| crystal | symmetry | method | electron mass (along c) [m_e] |
|---|---|---|---|
| SrAl2O(GaO3)2 | R32 | ML-r2SCAN | 0.45 |